Estimates, from a fitted model

For each compound: ML-estimated fundamental band gap [eV]; ML-estimated high-frequency dielectric constant
Ba₀.₉₄Eu₀.₀₆Fe₁.₇₉Se₃ = 0.30, 7.8
GaCr₂RbO₈ = 2.4, 3.6
Tb₂SbCoS₇ = 1.1, 8
Cd₀.₁₄Hg₀.₈₆Te = 0.14, 13
NiBa₂NO₃ = 1.3, 4.6
ZnCsAsS₄ = 2.8, 4.3
InO₀.₁N₀.₉ = 1.1, 6.9
ZnZrNa₂O₄ = 4.6, 3.5
GaGe3LiS8 = 3.2, 5.0
Br₀.₁₈I₅.₈₂In₃₂O₂₁ = 1.5, 7.4
HgSeBr = 2.2, 6.3
Al₂Ba₃P₄ = 1.8, 7.5
Na2HgI4 = 2.8, 3.7
Ba₂SiH₈O₈ = 6.1, 2.7
K0.99Cs0.01Cu2NbS4 = 2.4, 5.0
Rb₀.₂₅Tl₀.₇₅CuZrS₃ = 1.3, 8